Surrogate-model predictions

crystal & symmetry & system & method & remark & E(0/-1) − E_VBM [eV] \\
\hline
zinc-blende GaAs & F-43m & Si_As-Ti_Ga complex & ML-estimated HSE06 & shallow levels aren't counted & 1.15 \\